Machine-learning estimates, not calculations

A gallium–zirconium defect pair (Ga_Al–Zr_Al) in θ-aluminum(III) oxide was studied in surrogate HSE (remark: shallow levels aren't counted), where its transition level ε(-/0) measured from the VBM equals 5.65 eV.

Within estimated HSE, a nitrogen–vacancy defect pair (N_O–V_Zr) in ordered Hf₀.₅Zr₀.₅O₂ (space group No. 7) (an ordered alloy) (remark: shallow levels aren't counted) is found to have a transition level ε(0/+) measured from the VBM of 2.3 eV.

Within ML-predicted HSE, a calcium–titanium defect pair (Ca_La–Ti_La) in A-lanthanum sesquioxide (remark: shallow levels aren't counted) is found to have a transition level ε(2-/-) measured from the VBM of 4.54 eV.

A silver–arsenic defect pair (Ag_Ga–As_N) in wurtzite gallium mononitride was studied in ML-HSE (remark: shallow levels aren't counted), where its transition level ε(3+/4+) measured from the VBM equals 0.05 eV.

A silver–chromium defect pair (Ag_Hf–Crᵢ) in monoclinic hafnium(IV) oxide (space group No. 14) was studied in ML-estimated HSE (remark: shallow levels aren't counted), where its transition level ε(2+/3+) measured from the VBM equals 0.72 eV.

Within ML-predicted HSE, a magnesium–phosphorus defect pair (Mg_Zr–P_O) in monoclinic zirconium(IV) oxide (space group No. 14) (remark: shallow levels aren't counted) is found to have a transition level ε(5+/7+) measured from the VBM of 0.64 eV.